* Ni7RhAs2 [P4/nmm, tetragonal]: ML-r2SCAN meta-GGA elastic shear modulus 70 GPa
* dicesium sulfide [Fm-3m, cubic]: ML-GW (G0W0 from r²SCAN) predicted band gap 3.79 eV
* BaY2(P2O7)2 [P-1, triclinic], As dopant on an O site (AsO), growth conditions most conducive to defect formation: ML-r²SCAN with HSE06 band edges (remark: further charges may be stable) formation energy for E_F in the middle of the band gap 3.30 eV
* HfW2 on Si(110), with segregated B: ML-r²SCAN with HSE06 band edges (remark: this method failed a lab check) electron injection barrier 0.40 eV
* Ba7B4Se13 [C2/c, monoclinic]: ML-r²SCAN and r²SCAN+rVV10 low-frequency dielectric constant 11.2
* C18H17GeO4 [P21, monoclinic]: ML-r²SCAN+rVV10 predicted band gap 2.69 eV
* non-crystalline 35.6TeO2-30.4ZnO-29.3WO3-4.7Nb2O5 (mol%): ML-r²SCAN+rVV10 (remark: a learned potential made the glass) formation energy relative to the pure elements -1.83 eV per atom
* AuAl2 (111)/monolayer PtS2 contact: ML-r²SCAN+rVV10 unrelaxed W_sep 1.14 J m-2
* ScN (100)/BaSnO3 (100) junction: ML-r²SCAN+rVV10 (remark: this method failed a lab check) work of separation (WoS) 1.81 J m-2
* Ba3PbBi2O9 [C2/m, monoclinic], neutral Ba-site vacancy (VBa), Ba-rich: ML-r2SCAN meta-GGA formation enthalpy 7.31 eV
* Ta2O5 (110) covered by Re (0001): ML-r²SCAN+rVV10 (remark: this method failed a lab check) interfacial cleavage energy 1.47 J m-2
* V3Ga4Ir3Pt7 [R-3m, rhombohedral], neutral Pt-site vacancy (v(Pt)), Pt-rich: ML-r2SCAN meta-GGA formation enthalpy 0.94 eV
* WO3 (010) covered by Sb (0001): ML-r²SCAN+rVV10 with HSE06 band edges electron injection barrier 0.17 eV
* CsMnP4O12 [P21, monoclinic], (001) surface, from the bulk band edges: ML-r²SCAN+U ionization potential (IP) 8.10 eV
* MgSn2O3 [Pnma], Li on Mg's site: ML-HSE06 hybrid DFT (remark: further charges may be stable) (−1/0) CTL above the VBM 0.03 eV
* Cu12SiSnTe2 [C2/m, monoclinic]: ML-r2SCAN meta-GGA formation energy from the elements 0.00 eV per atom